Output of a DFT surrogate (not first-principles results):

Calculations on CaAc2PH3Cl2 (space group P21/m) with ML-r2SCAN, averaged at 300 K, over all directions yield an avg. mh* of 1.1 m₀. Calculations on trigonal Sb2Sn2Se5 (space group No. 164) with ML-r2SCAN+rVV10 yield a valence-band hole effective mass of 0.23 m₀. With ML-r2SCAN+U, we obtain for triclinic V3(O2)F13 (space group No. 2) a valence-band hole effective mass of 25 m₀. Calculations on trigonal ordered Cs1.5Rb0.5AuH3 (space group No. 164) with ML-r2SCAN+rVV10 yield a valence-band hole effective mass of 1.0 m₀.